Estimated by a model fitted to DFT

We ran ML-r2SCAN+rVV10 on rhombohedral Bi2Te3(0001) deposited on fluorite-type HgF2(111) and found that its work of separation W_sep is 0.44 J m-2.

We ran ML-r2SCAN+rVV10 on orthorhombic Ni3B(001) deposited on tetragonal NbP(001) and found that its work of separation W_sep is 4.8 J m-2.

When cubic YPd3(111) deposited on fcc Pt(110) is calculated with ML-r2SCAN+rVV10, the work of separation W_sep is 3.71 J m-2.

We ran ML-r2SCAN+rVV10 on rhombohedral B13C2(01-12) deposited on rhombohedral CaCN2(01-12) (remark: this method failed a lab check: work of separation) and found that its work of separation W_sep is 1.57 J m-2.

We ran ML-r2SCAN+rVV10 on orthorhombic Sb2Se3(101) deposited on cubic SrTiO3(110) and found that its work of separation W_sep is 0.51 J m-2.

When cubic LaRh2(110) deposited on cubic La2Hf2O7(110) is calculated with ML-r2SCAN+rVV10 (remark: this method failed a lab check: work of separation), the work of separation W_sep is 1.3 J m-2.

We ran ML-r2SCAN+rVV10 on cubic Fe(100) deposited on trigonal CaMg2Bi2(10-11) (remark: this method failed a lab check: work of separation) and found that its work of separation W_sep is 1.6 J m-2.

When monoclinic YTaO4(001) deposited on orthorhombic KCuO2(010) is calculated with ML-r2SCAN+rVV10, the work of separation W_sep is 0.24 J m-2.

We ran ML-r2SCAN+rVV10 on fcc Co(110) deposited on cubic YMg(110) and found that its work of separation W_sep is 3.04 J m-2.

When P4/mmm TiAl(101) on Pm-3m TaIr3(110) is calculated with ML-r2SCAN+rVV10, the work of separation W_sep is 5.26 J m-2.

We ran ML-r2SCAN+rVV10 on Pnma Cr3C2(101) on P63/mcm Y5Si3(10-10) and found that its work of separation W_sep is 3.51 J m-2.

When NaCl-type ThSe(100) deposited on cubic ThN(100) is calculated with ML-r2SCAN+rVV10, the work of separation W_sep is 1.17 J m-2.

When tetragonal Hf2Si(101) deposited on tetragonal Co2B(211) is calculated with ML-r2SCAN+rVV10, the work of separation W_sep is 4.19 J m-2.

We ran ML-r2SCAN+rVV10 on tetragonal NbAs(101) deposited on rhombohedral Ti5Al2C3(0001) and found that its work of separation W_sep is 3.68 J m-2.

We ran ML-r2SCAN+rVV10 on fcc Cu(111) deposited on trigonal Te(10-10) (remark: this method failed a lab check: work of separation) and found that its work of separation W_sep is 1.46 J m-2.

When hexagonal Sr(10-11) deposited on orthorhombic FeB(110) is calculated with ML-r2SCAN+rVV10, the work of separation W_sep is 2.05 J m-2.